Surrogate-model predictions

At the ML-HSE06 level, As on Ca's site next to interstitial Mn in CaF2 [Fm-3m] (remark: shallow levels aren't counted) shows a charge-state transition level (+4/+3) referenced to the VBM of 2.1 eV. At the surrogate r²SCAN level, As migration by the interstitial mechanism in Al2O3 [R-3c] (corundum, charge +1) shows a migration barrier of 2.19 eV. According to ML-HSE06, the Zn–Na complex (Zn_Hf–Na_Si) in hafnon (HfSiO₄) has an association energy (isolated defects minus complex) for Na_Si⁰ + Zn_Hf⁻¹ -> (Na_Si-Zn_Hf)⁻¹ of 1.94 eV. According to ML-estimated HSE06, the Cu–Cd complex (Cuᵢ–Cd_Zr) in baddeleyite (ZrO₂) (remark: shallow levels aren't counted) has an acceptor ionization energy (0/-1) of 2.92 eV. According to estimated HSE06, C on Sr's site next to Si on O's site in tetragonal SrTiO3 [I4/mcm] has an association energy (isolated defects minus complex) for C_Sr⁰ + Si_O⁻² -> (C_Sr-Si_O)⁻² of 2.2 eV. At the ML-HSE06 level, the Cu–Cu complex (Cuᵢ–Cu_Hf) in baddeleyite-type HfO₂ (remark: shallow levels aren't counted) shows an acceptor ionization energy (0/-1) of 2.66 eV. At the ML-estimated HSE06 level, vanadium at an interstitial site neighboring an Y dopant on a Zn site in cubic ZnS (remark: shallow levels aren't counted) shows a charge-state transition level (+2/+1) referenced to the VBM of 2.28 eV. At the ML-estimated HSE06 level, the H–Cl complex (Hᵢ–Clᵢ) in 4H-SiC [P6₃mc] shows an association energy (isolated defects minus complex) for Fermi energy at the conduction band edge of 0.09 eV. At the surrogate HSE06 level, the Be–Ca complex (Beᵢ–Ca_Al) in AlN shows an association energy (isolated defects minus complex) for neutral defects of 3.29 eV. At the surrogate r²SCAN level, migration of the Pd interstitial in Ga₂O₃ [C2/m] (β-phase, q = +1) shows a migration barrier of 0.29 eV. At the estimated HSE06 level, the Ta–Ta complex (Ta_Ga–Ta_Ga) in GaN shows an association energy (isolated defects minus complex) for Ta_Ga⁰ + Ta_Ga⁰ -> (Ta_Ga-Ta_Ga)⁰ of 0.97 eV. According to surrogate HSE06, Cl on N's site next to Li on B's site in h-BN [P63/mmc] has an association energy (isolated defects minus complex) for Fermi energy at the conduction band edge of 1.99 eV. According to ML-HSE06, As migration by the vacancy mechanism in ZnO [P63mc] (wurtzite, on O's site, paired with a vacancy of O, charge +1) has a migration barrier of 2.06 eV. At the ML-HSE06 level, migration of the W interstitial in Y₃Al₅O₁₂ [Ia3̄d] (garnet, q = +3) shows a migration barrier of 1.56 eV. According to surrogate HSE06, Hf on Ga's site next to N on As's site in zinc-blende GaAs [F-43m] has an association energy (isolated defects minus complex) for Hf_Ga⁺¹ + N_As⁰ + e⁻ -> (Hf_Ga-N_As)⁰ of 0.42 eV. According to ML-predicted HSE06, the Fe–C complex (Feᵢ–Cᵢ) in Si has an association energy (isolated defects minus complex) for Cᵢ⁰ + Feᵢ⁰ -> (Cᵢ-Feᵢ)⁰ of 1.5 eV. At the ML-estimated r²SCAN level, migration of the Ga interstitial in AlAs (q = +3) shows a migration barrier of 1.16 eV. At the estimated HSE06 level, Ga on Ti's site next to interstitial vanadium (V, which isn't a vacancy) in rutile TiO2 [P42/mnm] shows an association energy (isolated defects minus complex) for Ga_Ti⁻¹ + vanadiumᵢ⁺¹ -> (Ga_Ti-vanadiumᵢ)⁰ of 0.33 eV. At the surrogate HSE06 level, As on La's site next to Ni on La's site in hexagonal La2O3 [P-3m1] (remark: shallow levels aren't counted) shows a charge-state transition level (-5/-7) referenced to the VBM of 4.81 eV. According to ML-predicted HSE06, the In–Cu complex (In_Ga–Cu_Ga) in GaP has an association energy (isolated defects minus complex) for Cu_Ga⁻¹ + In_Ga⁰ -> (Cu_Ga-In_Ga)⁻¹ of 0.07 eV. At the surrogate HSE06 level, the Zr–N complex (Zr_Sn–N_O) in rutile SnO₂ (remark: shallow levels aren't counted) shows a charge-state transition level (+5/+4) referenced to the VBM of 0.59 eV. At the ML-predicted HSE06 level, the Sb–Re complex (Sb_Ce–Re_Ce) in fluorite CeO₂ (remark: shallow levels aren't counted) shows a charge-state transition level (+3/+2) referenced to the VBM of 2.58 eV. According to ML-estimated HSE06, the Sr–Fe complex (Sr_Hf–Fe_Zr) in HfZrO₄ [Pc] (ordered alloy structure) has an association energy (isolated defects minus complex) for Fe_Zr⁰ + Sr_Hf⁰ -> (Fe_Zr-Sr_Hf)⁰ of 0.84 eV. According to ML-predicted HSE06, B on Si's site next to La on Si's site in beta-Si3N4 [P63/m] has an association energy (isolated defects minus complex) for B_Si⁰ + La_Si⁺¹ -> (B_Si-La_Si)⁺¹ of 1.51 eV. According to estimated HSE06, the Lu–Al complex (Lu_Zn–Al_Zn) in ZnTe has an association energy (isolated defects minus complex) for Fermi energy at the valence band edge of -0.19 eV. According to surrogate r²SCAN, diffusion of Cd-site Si via Cd vacancies in CdTe (q = -2) has a migration barrier of 1.71 eV. At the ML-estimated HSE06 level, the F–Cl complex (F_O–Cl_O) in cubic Y₂O₃ (remark: shallow levels aren't counted) shows a charge-state transition level (0/-1) under the CBM of 0.36 eV. According to estimated HSE06, the Ni–Sb complex (Niᵢ–Sb_In) in InP has an association energy (isolated defects minus complex) for Sb_In⁺¹ + Niᵢ⁰ -> (Sb_In-Niᵢ)⁺¹ of 0.15 eV. According to ML-estimated HSE06, the N–C complex (Nᵢ–C_Si) in low quartz (SiO₂) (remark: shallow levels aren't counted) has a charge-state transition level (+2/+1) under the CBM of 7.06 eV. At the surrogate HSE06 level, Bi on Ge's site next to Cl on Ge's site in diamond-cubic Ge [Fd-3m] shows an association energy (isolated defects minus complex) for Bi_Ge⁺¹ + Cl_Ge⁻¹ -> (Bi_Ge-Cl_Ge)⁰ of 1.4 eV. At the ML-estimated HSE06 level, the C–O complex (Cᵢ–O_C) in cubic diamond (C) shows an association energy (isolated defects minus complex) for Fermi energy at the valence band edge of 3.48 eV. According to estimated r²SCAN, migration of the Br interstitial in WS₂ [P6₃/mmc] (bulk 2H, q = +1) has a migration barrier of 0.61 eV.